A fitted model's guesses for materials that may not exist (not simulated directly).

amorphous Hf54Ti24Y22 oxide by ML-r2SCAN+rVV10 (remark: a learned potential made the glass) => Young's modulus (Y) 136 GPa
amorphous Ta85Sr15 oxide by ML-r2SCAN+rVV10 (remark: a learned potential made the glass) => Young's modulus (Y) 84 GPa
amorphous Si58Al26Zr16 oxide by ML-r2SCAN+rVV10 (remark: a learned potential made the glass) => Young's modulus (Y) 80 GPa
W-P-Y-Al amorphous alloy (13 at.% P, 12 at.% Y and 11 at.% Al, balance W) by ML-r2SCAN meta-GGA (remark: a learned potential made the glass; the modulus is about 15% above a fully relaxed glass's) => Young's modulus (Y) 165 GPa
amorphous silicon magnesium titanium oxide (Si0.54Mg0.37Ti0.09O1.63) by ML-r2SCAN+rVV10 (remark: a learned potential made the glass) => Young's modulus (Y) 89 GPa
amorphous Si53Zr37Ni10 oxide by ML-r2SCAN+rVV10 (remark: a learned potential made the glass) => Young's modulus (Y) 83 GPa
amorphous Si95N5 at 2.479 g/cm³ by ML-r2SCAN+rVV10 (remark: a learned potential made the glass) => Young's modulus (Y) 126 GPa
amorphous Ag7Hf93 by ML-r2SCAN+rVV10 (remark: a learned potential made the glass) => Young's modulus (Y) 86 GPa
a-S-Hf-Mg (37 at.% Hf and 21 at.% Mg, balance S) by ML-r2SCAN+rVV10 (remark: a learned potential made the glass) => Young's modulus (Y) 96 GPa
a-Al44.2Sr3.3O18.4N34.1 by ML-r2SCAN+rVV10 (remark: a learned potential made the glass) => Young's modulus (Y) 191 GPa
a-Te-Ge-P (16 at.% Ge and 6 at.% P, balance Te) by ML-r2SCAN+rVV10 (remark: a learned potential made the glass) => Young's modulus (Y) 19.5 GPa
a-Si0.4B0.493N0.107:H (25 at.% H, ρ = 2.162 g/cm³) by ML-r2SCAN+rVV10 (remark: a learned potential made the glass) => Young's modulus (Y) 124 GPa